| crystal | space group | system | method | remark | result |
|---|---|---|---|---|---|
| Ti₂InFeO₆ | #146 | - | ML-r²SCAN | - | shear modulus G 57 GPa |
| Sr₂P₇Br | #198 | - | ML-r²SCAN | without LO-TO splitting | highest phonon wavenumber at q = 0 (without LO–TO splitting) 463 1/cm |
| WNaKS₄ | #11 | nitrogen dopant on a sulfur site (N_S) | ML-r²SCAN+rVV10 with HSE06 band edges | further charges may be stable | transition level ε(-1/0) measured from the VBM 1.02 eV |
| cubic CaF₂(111)/orthorhombic MgTe₂O₅(010) | - | - | ML-r²SCAN+rVV10 with HSE06 band edges | - | valence band offset of CaF₂ with respect to MgTe₂O₅ -3.74 eV |
| Ca-terminated CaSnO₃(010)/Au(111) interface | - | - | ML-r²SCAN+rVV10 with HSE06 band edges | - | Ec − EF at the interface 1.62 eV |
| InGaAs₂–amorphous Zr₀.₇La₀.₃O₁.₈₅ interface | - | - | ML-r²SCAN with hybrid band edges | a learned potential made the glass; this method failed a lab check | conduction-band offset ΔEc (Zr₀.₇La₀.₃O₁.₈₅ relative to InGaAs₂) 2.56 eV |
| LiVO2 | C2/m | - | ML-HSE06 | - | ε∞ 4.43 |
| Sr2Al2O5 | Ima2 | Si on Al's site | an ML model of the study of a defect (r²SCAN, against HSE06's band edges) | further charges may be stable | ΔHf of the defect at EF = E_VBM + Eg/2 in its most favorable growth limit -0.04 eV |